Surrogate-model predictions

We ran ML-r2SCAN+rVV10 on a SrNbO3(100) [Pnma]/NiAl(110) [Pm-3m] junction and found that its work of separation is 2.2 J/m².

We ran ML-r2SCAN+rVV10 on a CuAl(001) [C2/m]/TmMg(100) [Pm-3m] junction and found that its work of separation is 3.2 J/m².

When Al3Sc(111) on a Mo-terminated SrMoO3(001) substrate is calculated with ML-r2SCAN+rVV10 (remark: this method has passed no lab check, and failed one on pairs that react), the work of separation is 2.2 J/m².

When Cmc21 Ge2ON2(010) on C2/m MgV2O6(10-1) is calculated with ML-r2SCAN+rVV10, the work of separation is 1.1 J/m².

When a Ta5Si3(101) [I4/mcm]/Nb5Ge3(101) [I4/mcm] junction is calculated with ML-r2SCAN+rVV10, the work of separation is 5.5 J/m².

When a ScSb(100) [Fm-3m]/InP(100) [F-43m] junction is calculated with ML-r2SCAN+rVV10 (remark: this method failed a lab check: work of separation), the work of separation is 1.3 J/m².

We ran ML-r2SCAN+rVV10 on an InP(110) [F-43m]/NaHF2(01-12) [R-3m] junction and found that its work of separation is 0.4 J/m².

When a PtCoO2(01-12) [R-3m]/CuInS2(101) [I-42d] junction is calculated with ML-r2SCAN+rVV10 (remark: this method failed a lab check: work of separation), the work of separation is 1.2 J/m².

We ran ML-r2SCAN+rVV10 on a Co(10-10) [P6_3/mmc]/Ba2NF(10-14) [R-3m] junction (remark: this method failed a lab check: work of separation) and found that its work of separation is 2.1 J/m².

We ran ML-r2SCAN+rVV10 on CuAu(101) on a PtSi(210) substrate (remark: this method has passed no lab check, and failed one on pairs that react) and found that its work of separation is 2.4 J/m².

When Sc(0001) on a B-terminated TiB2(0001) substrate is calculated with ML-r2SCAN+rVV10 (remark: this method has passed no lab check, and failed one on pairs that react), the work of separation is 6.1 J/m².

We ran ML-r2SCAN+rVV10 on Pm-3n Mo3Si(100) on Pm-3m HoMg(110) and found that its work of separation is 3.1 J/m².

We ran ML-r2SCAN+rVV10 on a Pd7Se4(100) [P2_12_12]/TmMg(100) [Pm-3m] junction and found that its work of separation is 4 J/m².

We ran ML-r2SCAN+rVV10 on a NbIr3(100) [Pm-3m]/SrNbO3(010) [Pnma] junction and found that its work of separation is 4 J/m².

When a RhTe(10-10) [P6_3/mmc]/LiZnN(100) [F-43m] junction is calculated with ML-r2SCAN+rVV10 (remark: this method failed a lab check: work of separation), the work of separation is 0.9 J/m².

We ran ML-r2SCAN+rVV10 on C2/m Pt3Si(10-1) on Pm-3m PrMg(110) and found that its work of separation is 3.6 J/m².